ML-r2SCAN+rVV10 gives Ag2La4O7 [P63/mmc] a predicted energy band gap of 2.6 eV. ML-r²SCAN gives Ba$_3$Nb$_5$O$_{14}$N [Pc] a predicted energy band gap of 1.9 eV. ML-r²SCAN predicts that DyIrSi$_2$ [Pbcm] (remark: 4f levels left out) has a predicted energy band gap of 0.0 eV. ML-r²SCAN gives TlCuPTeSe2 [P-1] a predicted energy band gap of 1.0 eV. ML-r²SCAN gives SbNbZrC$_4$ [P$\bar{4}$m2] a predicted energy band gap of 0.0 eV. ML-r²SCAN predicts that ZrTi2AuN [P4/mmm] has a predicted energy band gap of 0.0 eV. ML-r²SCAN gives PrLa$_3$ [Fm$\bar{3}$m] (remark: 4f levels left out) a predicted energy band gap of 0.0 eV. ML-r²SCAN gives GdRhSi$_3$ [I4mm] a predicted energy band gap of 0.0 eV.